Estimated by a model fitted to DFT

* alpha-quartz SiO2 in P3221, Na atom occupying a Si site next to a Cu atom at an interstitial site: ML-predicted HSE06 (remark: shallow levels aren't counted) +3/+2 thermodynamic level (from VBM) 0.01 eV
* InGaZnO4 in P2/m, He_int in the +2 charge state, ordered crystalline: ML-estimated r2SCAN activation energy for migration 1.22 eV